ML-r2SCAN meta-GGA predicts that Al2Cu3Ti in P63/mmc has a ρ(300 K) of 31.8 uOhm cm. ML-r2SCAN meta-GGA gives Pt10PdFe9Ti4 in I-43m an enthalpy of formation of -0.51 eV atom⁻¹. ML-r2SCAN with HSE06's shift gives melt-quenched amorphous Ta0.47Bi0.31Ti0.17Nb0.05O2.1 (remark: a learned potential made the glass; this method failed a lab check) an estimated band gap energy by the Tauc method of 4.05 eV. ML-HSEsol gives KP2N3F2 in P4332 an estimated band gap of 6.24 eV. ML-r2SCAN meta-GGA predicts that the (001) facet of ScSr2O3F in P4/nmm has an ionization potential of 4.39 eV. ML-r2SCAN meta-GGA predicts that the (001) surface of Nb3Cu5Re2Ru10 in C2/m has a work function Φ of 4.62 eV. ML-r2SCAN, without spin-orbit coupling, over all directions predicts that pyrite-type SiN2 has an effective mass of electrons of 0.82 m_0. ML-r2SCAN+rVV10 with HSE06 band edges predicts that As_S in BaS2 in C2/c (remark: further charges may be stable) has a charge-state transition level (-1/0) referenced to the VBM of 1.54 eV.